Estimates for ideal, clean interfaces

formula & theory & remark & work of separation [J/m^2] \\
\hline
rhombohedral MgCN$_{2}$(11$\bar{2}$0) with a hexagonal BN(0001) overlayer & ML-predicted r2SCAN+rVV10 & - & 0.36 \\
Pnnm CuSe2(101) on Immm V3B4(001) & ML-predicted r2SCAN+rVV10 & - & 3.55 \\
Pnma PdGe(101) on P6422 TaSi2(0001) & ML-predicted r2SCAN+rVV10 & - & 3.09 \\
In(101) on IrO2(110) (rutile structure) & ML-predicted r2SCAN+rVV10 & this method has passed no lab check, and failed one on pairs that react & 2.3 \\
W(110)–LiAlO$_{2}$(100) interface & ML-predicted r2SCAN+rVV10 & this method failed a lab check: a work of adhesion's change between two substrates & 1.15 \\
tetragonal BaHCl(001) with a tetragonal CuAl$_{2}$(211) overlayer & ML-predicted r2SCAN+rVV10 & this method failed a lab check: work of separation & 0.4 \\
cubic AlSb(110) with an orthorhombic OsSb$_{2}$(010) overlayer & ML-predicted r2SCAN+rVV10 & - & 1.4 \\
rhombohedral LaCuO$_{2}$(11$\bar{2}$0) with a cubic Al(111) overlayer & ML-predicted r2SCAN+rVV10 & this method failed a lab check: work of separation & 1.18 \\
cubic TaRuSb(110) with a cubic Li(111) overlayer & ML-predicted r2SCAN+rVV10 & this method failed a lab check: work of separation & 2 \\
cubic LaMg$_{3}$(111) with a cubic MgPd(111) overlayer & ML-predicted r2SCAN+rVV10 & - & 2.82 \\
cubic C(100) with a tetragonal BaCu$_{2}$O$_{2}$(001) overlayer & ML-predicted r2SCAN+rVV10 & - & 2.27 \\
cubic K(110) with a cubic Nb(110) overlayer & ML-predicted r2SCAN+rVV10 & - & 0.83 \\
Ce(111)–WSi$_{2}$(110) interface & ML-predicted r2SCAN+rVV10 & this method has passed no lab check, and failed one on pairs that react & 3.08 \\
cubic LuMg(111) with a cubic TaN(100) overlayer & ML-predicted r2SCAN+rVV10 & - & 2.47 \\
tetragonal In(101) with a cubic SmRh(100) overlayer & ML-predicted r2SCAN+rVV10 & - & 2.91 \\
Fm-3m Ir2P(100) on Pnma Sb2S3(100) & ML-predicted r2SCAN+rVV10 & this method failed a lab check: work of separation & 2.25 \\
Ni(111)–C54-type TiSi$_{2}$(010) interface & ML-predicted r2SCAN+rVV10 & this method has passed no lab check, and failed one on pairs that react & 4.11 \\
P6/mmm MgB2(10-11) on F-43m InAs(111)A & ML-predicted r2SCAN+rVV10 & this method failed a lab check: work of separation & 1.04 \\
P-3m1 Zr5Te6(10-10) on Fm-3m Co2MnGe(111) & ML-predicted r2SCAN+rVV10 & - & 2.71 \\
cubic HfW$_{2}$(110) with a cubic Ta(100) overlayer & ML-predicted r2SCAN+rVV10 & - & 5.37 \\
trigonal Ti$_{2}$O(10$\bar{1}$0) with a hexagonal YGa$_{2}$(10$\bar{1}$1) overlayer & ML-predicted r2SCAN+rVV10 & - & 3.11 \\
Re(0001)–Li$_{2}$SiO$_{3}$(100) interface & ML-predicted r2SCAN+rVV10 & this method failed a lab check: a work of adhesion's change between two substrates & 0.53 \\
orthorhombic Cr$_{3}$C$_{2}$(001) with a tetragonal YSi$_{2}$(001) overlayer & ML-predicted r2SCAN+rVV10 & - & 4.04 \\
hexagonal Zr(10$\bar{1}$0) with an orthorhombic Ga(111) overlayer & ML-predicted r2SCAN+rVV10 & - & 3.26 \\